crystal & method & remark & ΔE_form [eV per atom] \\
\hline
Si0.62Sr0.23Mg0.15O0.896N0.483 glass & ML-DFT (r2SCAN) & a learned potential made the glass & -2.34 \\